Machine-learning estimates, not calculations

According to estimated r2SCAN+rVV10, I41/amd LuPO4(110) covered by P63/mmc Ti3Al(10-10) (remark: this method failed a lab check: work of separation) has a work of separation of 1.51 J/m².
At the estimated r2SCAN+rVV10 level, P-4m2 CdZnTe2(100) [zincblende (110)] covered by Fm-3m NbN(100) (remark: this method failed a lab check: work of separation) shows a work of separation of 0.69 J/m².